compound	symmetry	method	d ln M/d ln V
CrNiRh6	P4/mmm	ML-r2SCAN meta-GGA	2.32
TaMo4Si	P42/mmc	ML-r2SCAN meta-GGA	6.02